Within ML-r2SCAN, bismuth gallium oxide (BiGa3O6) (space group P63/mmc) (at 300 kelvin) is found to have an isotopically pure lattice thermal conductivity of 4.4 W/m-K.
Within ML-r2SCAN, a single copper impurity atom in Ti (space group P63/mmc) is found to have an enthalpy of dissolution of the solute from its elemental form of 0.38 eV.
Within ML-r2SCAN, AuSi2Pt5 (space group Pbam) is found to have a K0 of 220 GPa.
zirconium copper silicide (Zr2CuSi3) (space group P63/mmc) was studied in ML-r2SCAN, where its formation energy equals -0.65 eV/atom.